Crystal; Space group; System; Method; Result
NiSr2AlO; P4/mmm, No. 123; -; ML-r2SCAN+rVV10; plasma energy ħω_p 3.5 eV
C15H12P2O; P-1; -; ML-r2SCAN+rVV10; average electron effective mass 5 m0
W; -; single titanium impurity atom; ML-r²SCAN; solution energy relative to the elemental solute -0.7 eV
Ta4Nb2Pb6O21; Cmc21; (110) surface; ML-r²SCAN; ionization potential 5.8 eV